* AgRbCsAs in P2_1/m: ML-r2SCAN+rVV10 conduction-band effective mass 0.4 m₀